## tetragonal Cu2ZnGeS4(001)/orthorhombic GeAsSe(001) stack
ML-r2SCAN+rVV10 results
remark: this method failed a lab check
work of separation: 0.50 J/m²

## cubic Pd13Te3(110)/stannite-type Cu2CdGeTe4(001) stack
ML-r2SCAN+rVV10 results
remark: this method failed a lab check
work of separation: 1.55 J/m²

## P-421c Pd4Se(001) on F-43m GaP(110)
ML-r2SCAN+rVV10 results
remark: this method failed a lab check
work of separation: 2.63 J/m²

## orthorhombic FeB(110)/hexagonal Ba4Ta2O9(0001) stack, coincidence cell 2
ML-r2SCAN+rVV10 results
remark: this method failed a lab check
work of separation: 0.58 J/m²

## hexagonal MgB2(10-11)/hexagonal Hf(10-11) stack, coincidence cell 4
ML-r2SCAN+rVV10 results
remark: this method failed a lab check
work of separation: 3.68 J/m²

## cubic GeTe(100)/orthorhombic La4O4Se3(110) stack
ML-r2SCAN+rVV10 results
remark: this method failed a lab check
work of separation: 0.73 J/m²

## orthorhombic BiNbO4(100)/hexagonal LaSeF(0001) stack
ML-r2SCAN+rVV10 results
remark: this method failed a lab check
work of separation: 1.13 J/m²

## tetragonal Cu2ZnGeS4(001)/cubic spinel ZnAl2S4(110) stack
ML-r2SCAN+rVV10 results
remark: this method failed a lab check
work of separation: 0.47 J/m²

## P42/mnm MnF2(100) on P-3m1 CaMg2N2(0001)
ML-r2SCAN+rVV10 results
remark: this method failed a lab check
work of separation: 1.00 J/m²

## Fm-3m Pb(100) on Pnma LaAsTe(001)
ML-r2SCAN+rVV10 results
remark: this method failed a lab check
work of separation: 0.75 J/m²

## tetragonal TaP(103)/rhombohedral KNdTe2(0001) stack
ML-r2SCAN+rVV10 results
remark: this method failed a lab check
work of separation: 0.37 J/m²

## P-3m1 SrMg2Sb2(0001) on P63mc CdBr2(0001) [4H polytype], fit 2
ML-r2SCAN+rVV10 results
remark: this method failed a lab check
work of separation: 0.24 J/m²

## orthorhombic Ca3SiO(100)/half-Heusler NdPdBi(110) stack
ML-r2SCAN+rVV10 results
remark: this method failed a lab check
work of separation: 1.32 J/m²

## B1 MgO(100)/tetragonal TaP(001) stack
ML-r2SCAN+rVV10 results
remark: this method failed a lab check
work of separation: 1.67 J/m²

## body-centered cubic Ta(100)/orthorhombic K2SO4(100) stack
ML-r2SCAN+rVV10 results
remark: this method failed a lab check
work of separation: 0.47 J/m²

## cubic RuAl(110)/orthorhombic ZrPtGe(100) stack
ML-r2SCAN+rVV10 results
remark: this method failed a lab check
work of separation: 3.96 J/m²

## body-centered cubic Nb(110)/cubic InP(110) stack
ML-r2SCAN+rVV10 results
remark: this method failed a lab check
work of separation: 2.80 J/m²

## tetragonal TaAs(103)/tetragonal AgGaSe2(110) stack
ML-r2SCAN+rVV10 results
remark: this method failed a lab check
work of separation: 0.71 J/m²

## tetragonal Zr2Si(001)/rhombohedral La2GeI2(0001) stack
ML-r2SCAN+rVV10 results
remark: this method failed a lab check
work of separation: 1.02 J/m²

## tetragonal Sr4As2O(001)/cubic ZnSe(110) stack
ML-r2SCAN+rVV10 results
remark: this method failed a lab check
work of separation: 0.66 J/m²

## hexagonal YCu5(0001)/hexagonal AlN(11-20) stack
ML-r2SCAN+rVV10 results
remark: this method failed a lab check
work of separation: 2.10 J/m²

## cubic CoSi2(110)/tetragonal InGaAs2(001) [zincblende (100)] stack
ML-r2SCAN+rVV10 results
remark: this method failed a lab check
work of separation: 1.42 J/m²

## P42/mnm TiO2(101) on Pm-3m HfRu(110)
ML-r2SCAN+rVV10 results
remark: this method failed a lab check
work of separation: 3.00 J/m²

## cubic KMgF3(110)/TiO2(101) (I4_1/amd) stack
ML-r2SCAN+rVV10 results
remark: this method failed a lab check
work of separation: 1.03 J/m²